Neural-network predictions for materials that may not exist (not first-principles results)

formula; functional; remark; form. energy [eV per atom]
amorphous Al42La30Y28 oxide; ML-DFT (r2SCAN); a learned potential made the glass; -3.46
a-Te-Si-Se (30 at.% Si and 4 at.% Se, balance Te); ML-r2SCAN+D3; a learned potential made the glass; 0.00
a-SiScMgON (28.4 at.% Si, 4.9 at.% Sc, 4.5 at.% Mg, 49.1 at.% O and 13.1 at.% N); ML-DFT (r2SCAN); a learned potential made the glass; -2.56
a-SiLaAlON (25.9 at.% Si, 10.3 at.% La, 1.9 at.% Al, 45.1 at.% O and 16.7 at.% N); ML-DFT (r2SCAN); a learned potential made the glass; -2.61
a-TaMgON (24.8 at.% Ta, 9.2 at.% Mg, 55.4 at.% O and 10.6 at.% N); ML-DFT (r2SCAN); a learned potential made the glass; -2.57
a-As-Al-S (35 at.% Al and 24 at.% S, balance As); ML-r2SCAN+D3; a learned potential made the glass; -0.74
amorphous strontium silicon oxide (Sr₀.₆₁Si₀.₃₉O₁.₃₉); ML-DFT (r2SCAN); a learned potential made the glass; -3.18
a-Se-As-Ge (27 at.% As and 16 at.% Ge, balance Se); ML-r2SCAN+D3; a learned potential made the glass; -0.08
amorphous Ge13Ga8Se64S15; ML-r2SCAN+D3; a learned potential made the glass; -0.15
amorphous Al57As43 oxynitride with 12% N; ML-DFT (r2SCAN); a learned potential made the glass; -2.42
amorphous Ge21Si10Te54Se15; ML-r2SCAN+D3; a learned potential made the glass; -0.02
amorphous silicon tantalum strontium oxide (Si₀.₅₂Ta₀.₃₄Sr₀.₁₄O₂.₀₃); ML-DFT (r2SCAN); a learned potential made the glass; -3.01
amorphous Sb oxynitride with 12% N; ML-DFT (r2SCAN); a learned potential made the glass; -1.50
a-Se-Ge-Si (24 at.% Ge and 4 at.% Si, balance Se); ML-r2SCAN+D3; a learned potential made the glass; -0.17
amorphous Si67Sr27Y6 oxide; ML-DFT (r2SCAN); a learned potential made the glass; -3.10
amorphous Si90Al10 oxynitride with 36% N; ML-DFT (r2SCAN); a learned potential made the glass; -2.15
amorphous Si47Mg27Y26 oxide; ML-DFT (r2SCAN); a learned potential made the glass; -3.18
amorphous La44Si35Al21 oxide; ML-DFT (r2SCAN); a learned potential made the glass; -3.37
a-S-Si-Se-Sb-Ge (24 at.% Si, 16 at.% Se, 14 at.% Sb and 10 at.% Ge, balance S); ML-r2SCAN+D3; a learned potential made the glass; -0.34
a-SiTaON (27.2 at.% Si, 6 at.% Ta, 61.4 at.% O and 5.3 at.% N); ML-DFT (r2SCAN); a learned potential made the glass; -2.72
amorphous As56Se44; ML-r2SCAN+D3; a learned potential made the glass; 0.02
amorphous As72Sr28 oxide; ML-DFT (r2SCAN); a learned potential made the glass; -2.19
a-SiTiMgON (29.3 at.% Si, 4.2 at.% Ti, 1.4 at.% Mg, 58.6 at.% O and 6.5 at.% N); ML-DFT (r2SCAN); a learned potential made the glass; -2.71
a-MgAlON (27.7 at.% Mg, 20.1 at.% Al, 40.7 at.% O and 11.5 at.% N); ML-DFT (r2SCAN); a learned potential made the glass; -2.45